ML estimates for known or invented materials (not simulated directly)

ML-r2SCAN run on orthorhombic SnGaHfTe₄ (#69) finished: vibrational free energy (100 K) = 8.3 meV/atom